Values estimated by a neural network (not first-principles results).

monoclinic AgH4Na2F5·AgH3 (Cc), (11-2) face by ML-r2SCAN+rVV10 -> ionisation energy 5.53 eV
Ag(001)–Li-terminated γ-LiAlO2-structured LiAlO2(101) interface by ML-r2SCAN+rVV10 with HSE06 band edges -> ΦBn 2.90 eV
trigonal MgIrF6 (P-31c) by ML-r2SCAN+U -> hole effective mass 18.5 m_e
monoclinic AgBiGe2O6 (C2/c), (311) face by ML-r²SCAN -> surface formation energy 0.64 J m⁻²
amorphous Y45Zr43Al6Ta6 oxide by ML-r2SCAN+rVV10 (remark: a learned potential made the glass) -> formation energy -3.71 eV per atom
In0.375Al0.375Ga0.25As0.6875P0.3125/In0.375Al0.625As0.5P0.5 heterojunction, coherently strained to (001)-oriented AlAs by ML-HSE06 + SOC (remark: this method failed a lab check) -> conduction band step from In0.375Al0.375Ga0.25As0.6875P0.3125 to In0.375Al0.625As0.5P0.5 0.02 eV
PbTiO3/CaZrO3 heterojunction, coherently strained to (001)-oriented CaHfO3 by an ML model of a dielectric-dependent hybrid + SOC (remark: this method failed a lab check) -> conduction band step from PbTiO3 to CaZrO3 2.33 eV
rhombohedral NaFe3NbO6 (R-3c), at 300 K by ML-r²SCAN -> κ_lat without phonon-isotope scattering 3.5 W/(m K)
V(110)–α-MoB-structured MoB(110) interface by ML-r2SCAN+rVV10 (remark: this method failed a lab check) -> work of separation 5.09 J m⁻²
monoclinic U5Th3N2 (C2/m), (001) face by ML-r²SCAN -> surface formation energy 1.35 J m⁻²
orthorhombic HgGd2O4 (Pnma) by ML-GGA-PBEsol -> static dielectric constant ε0 15.6
Li2PtC2 (P-3m1), at 300 K by ML-r²SCAN -> κ_lat without phonon-isotope scattering 16.9 W/(m K)